Surrogate-model predictions

When the complex formed by sodium at an interstitial site and beryllium replacing gallium in beta-gallium(III) oxide (C2/m) is calculated with ML-HSE06 (remark: shallow levels aren't counted), the transition level ε(+1/0) measured from the VBM is 0.61 eV.
We ran ML-estimated HSE06 on the complex formed by tungsten replacing aluminum and beryllium replacing aluminum in B3 aluminum arsenide (remark: shallow levels aren't counted) and found that its transition level ε(+1/0) measured from the VBM is 0.9 eV.
When Zn on Hf's site next to Zn on Si's site in HfSiO4 (I41/amd) is calculated with ML-estimated HSE06 (remark: shallow levels aren't counted), the transition level ε(0/-1) measured from the VBM is 1.02 eV.
When the complex formed by beryllium at an interstitial site and magnesium replacing silicon in 4H-silicon carbide is calculated with ML-estimated HSE06 (remark: shallow levels aren't counted), the transition level ε(+1/0) measured from the VBM is 0.22 eV.